Estimated by a model fitted to DFT

1. ZnO in P63mc, Re interstitial in the +2 charge state, wurtzite: surrogate HSE06 diffusion barrier 1.17 eV
2. monoclinic ZrO2, Ba on Zr's site next to Sr on Zr's site: surrogate HSE06 (remark: shallow levels aren't counted) E(0/-2) − E_VBM 1.59 eV
3. cubic Sc2O3 in Ia-3, Be_i defect and interstitial Be side by side: surrogate HSE06 binding energy (positive if they attract) (Fermi level at the conduction band's bottom) 1.06 eV
4. 4H-SiC, nearest-neighbour configuration of Sb on the Si sublattice and one Cr atom in place of a host Si atom: estimated HSE06 complex binding energy for total charge 0 0.5 eV
5. C in Fd-3m, -1 state of Cu interstitial, diamond-cubic: ML-r2SCAN energy barrier for diffusion (excluding formation) 2.4 eV
6. θ-Al2O3 in C2/m, Si substituting for Al with substitutional Ge on the Al site as its nearest neighbour: ML-HSE06 binding energy (positive if they attract) (Ge_Al(-1) + Si_Al(-1) → Ge_Al–Si_Al(-2)) 0.32 eV
7. wurtzite AlN in P63mc, Te_N-N_i complex: ML-HSE06 stabilization energy of the pair in Te_N(+1) + N_i(-1) → Te_N–N_i(0) 1.24 eV
8. cubic BN, interstitial Cr paired with one F atom in an interstitial position at nearest-neighbour distance: ML-estimated HSE06 pair binding energy (Cr_i(+2) + F_i(0) → Cr_i–F_i(+2)) 1.19 eV
9. silicon, Cr atom at an interstitial site beside a Pt_Si substitution: ML-estimated HSE06 reaction energy gain for Pt_Si(-1) + Cr_i(+1) → Pt_Si–Cr_i(0) 1.33 eV
10. monoclinic HfO2 in P21/c, complex of barium replacing a hafnium atom and iron replacing a hafnium atom: estimated HSE06 (remark: shallow levels aren't counted) transition level above valence band (-2/-3) 2.29 eV
11. TiN in Fm-3m, Ti-site H with an adjacent Ti vacancy, rock-salt: estimated r2SCAN migration enthalpy 2.55 eV
12. AlAs in F-43m, Zr hopping via vacancies, zinc-blende, on Al's site, paired with a vacancy of Al, charge -2: estimated r2SCAN migration enthalpy 1.96 eV
13. wurtzite BeO in P63mc, Ge-on-Be substitution with a single C atom replacing Be as its nearest neighbour: ML-estimated HSE06 binding energy for C_Be(-3) + Ge_Be(-2) → C_Be–Ge_Be(-5) 1.21 eV
14. HfZrO4 in Pc, C on the Zr sublattice with the Co interstitial as its nearest neighbour, an ordered alloy: ML-HSE06 complex binding energy, C_Zr(0) + Co_i(+2) → C_Zr–Co_i(+2) 1.61 eV
15. β-Ga2O3, substitutional C on the O sublattice diffusing with a O vacancy in charge state -2: surrogate r2SCAN migration barrier 3.58 eV
16. zinc-blende GaAs in F-43m, first-neighbour pair formed by substitutional F on the As site and O on the As sublattice: ML-estimated HSE06 binding energy when E_F lies at the conduction band's bottom 0.8 eV
17. rutile TiO2, C on Ti's site next to Sc on Ti's site: surrogate HSE06 binding energy for E_F pinned at the host's own trapped hole's level 0.6 eV
18. bulk 2H-MoS2, nearest-neighbour pair of an empty Mo lattice site and the Sn-on-Mo substitution: estimated HSE06 binding energy (positive if they attract) (Sn_Mo(-1) + v_Mo(-1) → Sn_Mo–v_Mo(-2)) 0.76 eV
19. Cu2O, 0 state of interstitial Pt atoms, cuprite: ML-estimated r2SCAN migration barrier 0.85 eV
20. cubic In2O3, Fe_i defect adjacent to W substituting for In: surrogate HSE06 (remark: shallow levels aren't counted) transition level above valence band (+5/+4) 1.22 eV
21. rock-salt MgO, nearest-neighbor pair of Fe in place of one Mg atom and a C atom occupying a Mg site: ML-predicted HSE06 energy released by the reaction C_Mg(+2) + Fe_Mg(+1) → C_Mg–Fe_Mg(+3) -0.03 eV
22. 2H-WSe2, Lu on W's site next to interstitial O: surrogate HSE06 (remark: shallow levels aren't counted) (+1/0) level measured from the valence band maximum 0.19 eV
23. low quartz (SiO2), Mg on Si's site next to interstitial O: estimated HSE06 binding energy (positive if they attract) (Mg_Si(+1) + O_i(0) → Mg_Si–O_i(+1)) 2.7 eV
24. BAs in F-43m, Sr hopping via vacancies, zinc-blende, on B's site, paired with a vacancy of B, charge 0: ML-predicted r2SCAN kinetic barrier to long-range diffusion 3.62 eV